Surrogate-model predictions

According to surrogate HSE06, a complex of a substitutional platinum atom and the copper interstitial in diamond cubic Si (Fd-3m, #227) has a pair binding energy for Pt(Si)^{-1} + Cu(i)^{+1} ⇌ (Pt(Si)-Cu(i))^{0} (energy cost of separating the pair) of 0.85 eV.
According to ML-estimated HSE06, a complex of indium at the gallium position and yttrium at the gallium position in wurtzite GaN (P6_3mc, #186) has a pair binding energy for E_F = E_v + E_g/2 (energy cost of separating the pair) of -0.05 eV.
According to ML-estimated HSE06, Na on Ga's site next to Na on Ga's site in InGaZnO4 (P2/m) (an ordered alloy) has a pair binding energy for Na(Ga)^{0} + Na(Ga)^{0} ⇌ (Na(Ga)-Na(Ga))^{0} (energy cost of separating the pair) of 1.39 eV.
At the ML-HSE06 level, a complex of tellurium at the phosphorus position and the potassium interstitial in cubic InP (F-43m, #216) shows a pair binding energy for neutral pair from neutral constituents (energy cost of separating the pair) of -0.33 eV.
At the ML-estimated HSE06 level, a complex of arsenic at the oxygen position and an oxygen vacancy defect in α-Al2O3 (R-3c, #167) shows a pair binding energy for As(O)^{+1} + Vac(O)^{+2} ⇌ (As(O)-Vac(O))^{+3} (energy cost of separating the pair) of 0.78 eV.
At the ML-HSE06 level, a complex of the sodium interstitial and an oxygen interstitial in α-quartz SiO2 (P3_221, #154) shows a pair binding energy for Na(i)^{+1} + O(i)^{0} ⇌ (Na(i)-O(i))^{+1} (energy cost of separating the pair) of 0.22 eV.
At the ML-estimated HSE06 level, a complex of lanthanum at the gallium position and tellurium at the oxygen position in monoclinic Ga2O3 shows a pair binding energy for neutral pair from neutral constituents (energy cost of separating the pair) of 0.09 eV.
According to ML-estimated HSE06, a complex of aluminum at the hafnium position and beryllium at the hafnium position in m-HfO2 has a pair binding energy for Al(Hf)^{-1} + Be(Hf)^{0} ⇌ (Al(Hf)-Be(Hf))^{-1} (energy cost of separating the pair) of 1.17 eV.
According to surrogate HSE06, a complex of chlorine at the oxygen position and the copper interstitial in zincite (ZnO) has a pair binding energy for Cl(O)^{+1} + Cu(i)^{+2} ⇌ (Cl(O)-Cu(i))^{+3} (energy cost of separating the pair) of -1.02 eV.
According to surrogate HSE06, a complex of potassium at the silicon position and sulfur at the nitrogen position in β-Si3N4 has a pair binding energy for K(Si)^{-1} + S(N)^{+1} ⇌ (K(Si)-S(N))^{0} (energy cost of separating the pair) of 2.27 eV.
At the ML-HSE06 level, La on Hf's site next to a vacancy of Zr in HfZrO4 (Pc) (an ordered alloy) shows a pair binding energy for La(Hf)^{-1} + Vac(Zr)^{-4} ⇌ (La(Hf)-Vac(Zr))^{-5} (energy cost of separating the pair) of -0.12 eV.
At the ML-predicted HSE06 level, a complex of indium at the gallium position and lithium at the gallium position in ZB GaAs shows a pair binding energy for In(Ga)^{0} + Li(Ga)^{-1} ⇌ (In(Ga)-Li(Ga))^{-1} (energy cost of separating the pair) of 0.04 eV.
At the estimated HSE06 level, a complex of a substitutional oxygen atom and a substitutional silicon atom in diamond-cubic Ge shows a pair binding energy for n-type limit, E_F = E_c (energy cost of separating the pair) of 0.48 eV.
At the ML-predicted HSE06 level, a complex of the cobalt interstitial and the hydrogen interstitial in rutile TiO2 (P4_2/mnm, #136) shows a pair binding energy for Co(i)^{0} + H(i)^{+1} ⇌ (Co(i)-H(i))^{+1} (energy cost of separating the pair) of 0.15 eV.
At the ML-HSE06 level, Be on Si's site next to interstitial K in 4H-SiC (P63mc) shows a pair binding energy for Be(Si)^{-1} + K(i)^{+1} ⇌ (Be(Si)-K(i))^{0} (energy cost of separating the pair) of 1.18 eV.
According to ML-HSE06, a complex of carbon at the nitrogen position and lithium at the boron position in h-BN (P6_3/mmc, #194) has a pair binding energy for neutral pair from neutral constituents (energy cost of separating the pair) of 1.37 eV.